Machine-learning estimates, not calculations

| Crystal | Case | Method | Result |
|---|---|---|---|
| C-type Y2O3 | complex of one C atom in place of a host O atom and the K-on-Y substitution at nearest-neighbour separation | surrogate HSE06 | pair binding energy at total charge -3 -0.59 eV |
| A-type La2O3 | nearest-neighbor pair of substitutional sulfur on the oxygen sublattice and lithium on the lanthanum site | ML-HSE06 | energy lowering upon pairing, Li_La(-2) + S_O(+4) → Li_La–S_O(+2) 3.24 eV |